Surrogate-model predictions

- 4H-SiC, Al substitutional on Si adjacent to the F interstitial (Al_Si–F_i): ML-estimated DFT-HSE06 binding energy (positive if they attract) (Al_Si(-1) + F_i(-1) → Al_Si–F_i(-2)) -0.27 eV
- monoclinic Ga2O3, Zn substitutional on Ga adjacent to the C interstitial (Zn_Ga–C_i): ML-predicted DFT-HSE06 binding energy (positive if they attract) (Zn_Ga(-1) + C_i(+1) → Zn_Ga–C_i(0)) 0.71 eV
- wurtzite GaN (space group P63mc), Sn on Ga's site next to interstitial K: ML-DFT-HSE06 binding energy (positive if they attract) (between neutral defects) -0.23 eV
- GaAs, Ni substitutional on Ga adjacent to the Ni interstitial (Ni_Ga–Ni_i): ML-predicted DFT-HSE06 binding energy (positive if they attract) (Ni_Ga(-1) + Ni_i(+1) → Ni_Ga–Ni_i(0)) 0.59 eV
- o-HfO2 (space group Pca2_1), N substitutional on O adjacent to a N substitutional on O (N_O–N_O): estimated DFT-HSE06 binding energy (positive if they attract) (Fermi level at mid-gap) -0.22 eV
- HfZrO4 (space group Pc), Re on Zr's site next to Sc on Hf's site, an ordered alloy: ML-DFT-HSE06 binding energy (positive if they attract) (Re_Zr(-3) + Sc_Hf(-1) → Re_Zr–Sc_Hf(-4)) -0.28 eV
- Si, substitutional N dopant adjacent to the Mn interstitial (N_Si–Mn_i): surrogate DFT-HSE06 binding energy (positive if they attract) (Fermi level at mid-gap) 1.9 eV
- theta-Al2O3, Mo substitutional on Al adjacent to a Si substitutional on Al (Mo_Al–Si_Al): ML-estimated DFT-HSE06 (remark: shallow levels aren't counted) transition level above valence band (0/-1) 6.01 eV
- MgO, interstitial Y (Y_i) diffusion, charge state +3: estimated DFT-r2SCAN migration barrier 2.63 eV
- ZnGaInO4 (space group P2/m), Mn substitutional on Ga adjacent to the F interstitial (Mn_Ga–F_i), atomically ordered alloy: surrogate DFT-HSE06 binding energy (positive if they attract) (Mn_Ga(0) + F_i(-1) → Mn_Ga–F_i(-1)) 0.28 eV
- rutile SnO2 (space group P4_2/mnm), Si substitutional on Sn adjacent to the O vacancy (Si_Sn–V_O): ML-estimated DFT-HSE06 binding energy (positive if they attract) (Fermi level at the valence band's top) 0.37 eV
- Au, diffusion of Au-site Mo via Au vacancies: ML-DFT-r2SCAN migration barrier 1.06 eV
- bixbyite In2O3 (space group Ia-3), Lu on In's site next to Mg on In's site: ML-predicted DFT-HSE06 binding energy (positive if they attract) (Fermi level at mid-gap) 0.02 eV
- monoclinic ZrO2 (space group P2_1/c), Ni substitutional on Zr adjacent to the O vacancy (Ni_Zr–V_O): estimated DFT-HSE06 binding energy (positive if they attract) (Ni_Zr(-2) + v_O(+2) → Ni_Zr–v_O(0)) 1.79 eV
- AlN, Si substitutional on Al adjacent to a Sr substitutional on Al (Si_Al–Sr_Al): ML-DFT-HSE06 (remark: shallow levels aren't counted) transition level above valence band (+1/0) 0.87 eV
- alpha-quartz SiO2 (space group P3_221), O vacancy adjacent to the H interstitial (V_O–H_i): ML-DFT-HSE06 binding energy (positive if they attract) (v_O(+2) + H_i(+1) → v_O–H_i(+3)) -1.32 eV